These calculated values have been blurred a little, so none is exact

{"formula": "α-quartz SiO2", "sg": "P3221", "case": "magnesium at a silicon site paired with interstitial hydrogen", "xc": "approximate HSE06", "remark": "the host may rearrange around Mg_Si–H_i(+2); the host may rearrange around Mg_Si–H_i(+1)", "E(+2/+1) − E_VBM [eV]": 0.65}
{"formula": "monoclinic ZrO2", "case": "Sr substituting for Zr paired with Ta at a Zr site", "xc": "approximate HSE06", "remark": "the host may rearrange around Sr_Zr–Ta_Zr(+1)", "+1/-1 charge-state transition energy above the VBM [eV]": 1.09}